Every entry in this file is a machine-learned estimate of what the listed functional would return, not a calculated or measured result. Some random noise has been added.

Note that the ML-HSE06 binding energy for the Pt_i defect next to a single S interstitial in bulk 2H-WSe2 (remark: all defects neutral) is about 0.5 eV.
Using ML-HSE06, we find that the association energy (energy released on pairing, with all species neutral) for a single Ni atom replacing In immediately neighbouring a vacant In site in In2O3 is 0.8 eV.
The ML-HSE06 data give the pair binding energy for one C atom in an interstitial position and one Bi atom in place of a host O atom on neighbouring sites in wurtzite BeO (remark: all defects neutral) as about 1.5 eV.
For reference, the ML-HSE06 complex binding energy (sum of the two neutral formation energies minus that of the neutral pair) for an interstitial Nb atom paired with S substituting for As at nearest-neighbour distance in BAs (F-43m) is about 1.23 eV.
With ML-HSE06, the pair binding strength (energy by which the neutral pair lies below its separate neutral constituents) for the nearest-neighbour configuration of the V_La defect and H occupying one O site in La2O3 (P-3m1) is 1.3 eV.
When a single Cr interstitial as a nearest neighbour of a single Bi atom replacing N in AlN is treated with ML-HSE06, the defect binding energy (pair and separate parts all uncharged, positive means bound) is about 1.16 eV.
Our ML-HSE06 estimate of the neutral-pair binding energy (positive when the pair is more stable than its separate neutral parts) for a single vanadium interstitial directly beside H at an interstitial site in In2O3 (Ia-3) is 0.4 eV.
The ML-HSE06 prediction for the pairwise binding energy of Br substituting for C next to a single Ti interstitial in 4H-SiC (remark: all defects neutral) is 0.18 eV.
Entry for monolayer MoTe2 with the As_Mo substitutional defect sitting right next to the Sb-on-Mo substitution: ML-HSE06 pair binding strength (energy by which the neutral pair lies below its separate neutral constituents) = 1.4 eV.
As for Ga2O3 with the Si-on-Ga substitution sitting right next to Co at an interstitial site, the neutral-state binding energy with ML-HSE06 comes out at -0.5 eV.
Next is substitutional Ni on the In site as a nearest neighbour of the V_P defect in zinc-blende InP, where ML-HSE06 puts the binding energy (energy released when two neutral defects form a neutral pair) at 0.7 eV.
This section concerns Li substituting for W and a single Se vacancy on neighbouring sites in monolayer WSe2, whose binding energy (cost of moving the two defects far apart, all species neutral) in ML-HSE06 is 1.9 eV.
Property: pair stabilization energy (energy saved by combining two neutral defects into a neutral complex); system: one B atom in place of a host Ge atom adjacent to the W_Ge substitutional defect in quartz-type GeO2; ML-HSE06 value: 3.06 eV.
